Calculated results with some random noise added

formula	symmetry	system	method	remark	complex binding energy (energy cost of separating the pair) for Fermi level at the conduction band minimum [eV]
monoclinic HfO2	P21/c	Y on Hf's site next to interstitial Li	approximate HSE06 hybrid DFT	some electrons of Y_Hf–Li_i(-2) may be the host's own; some electrons of Li_i(-1) may be the host's own	-0.01